At the ML-DFT (r2SCAN) level, tetragonal BaPtSe2 (P4/mbm, No. 127) shows a cohesive energy of 4.50 eV/atom. At the ML-DFT (r2SCAN) level, monoclinic K5Nb12O32 (P2/m, No. 10) shows a cohesive energy of 6.38 eV/atom. At the ML-DFT (r2SCAN) level, tetragonal Ba2IrPdGe (P4/nmm, No. 129) shows a cohesive energy of 4.46 eV/atom. According to ML-DFT (r2SCAN), Fe9Co2Ge4As2 (Pca21) has a cohesive energy of 4.32 eV/atom. According to ML-r²SCAN+rVV10, cubic YSc3Cu4Te4 (P-43m, No. 215) has a cohesive energy of 4.44 eV/atom. According to ML-DFT (r2SCAN), Pr2Sc8InGa2Ag19 (P4/mmm) has a cohesive energy of 3.49 eV/atom. According to ML-DFT (r2SCAN), hexagonal Sr3Y4Mn7Ni30Ir27 (P6_3/mmc, No. 194) has a cohesive energy of 5.59 eV/atom. According to ML-DFT (r2SCAN), rhombohedral La6PuO12 (R-3, No. 148) has a cohesive energy of 6.85 eV/atom. At the ML-r²SCAN+rVV10 level, tetragonal Sr2Ca3Y2Cu4O12 (I4/mmm, No. 139) shows a cohesive energy of 5.56 eV/atom. At the ML-DFT (r2SCAN) level, Sr7Mg16Zr7IrO (Pmm2) shows a cohesive energy of 3.00 eV/atom. According to ML-DFT (r2SCAN), monoclinic Hf4TiSn3O16 (P2, No. 3) has a cohesive energy of 6.58 eV/atom. According to ML-r²SCAN+rVV10, monoclinic CsAlSe2 (C2/c, No. 15) has a cohesive energy of 3.87 eV/atom. At the ML-DFT (r2SCAN) level, Pr6Hf3Ti2CuSb5 (R3m) shows a cohesive energy of 4.87 eV/atom. At the ML-DFT (r2SCAN) level, tetragonal CoHfSi4 (I4_1/amd, No. 141) shows a cohesive energy of 5.40 eV/atom. At the ML-DFT (r2SCAN) level, orthorhombic BaRh2AsP (Cmcm, No. 63) shows a cohesive energy of 4.84 eV/atom. At the ML-DFT (r2SCAN) level, Ca2BC2 (I4/mmm) shows a cohesive energy of 5.35 eV/atom.